Compound, Symmetry, Theory, "E_onset (direct absorption, α = 1/μm) [eV]"
SbOBr, Imm2, ML-r2SCAN+rVV10 shifted to the HSE06 gap, 3.36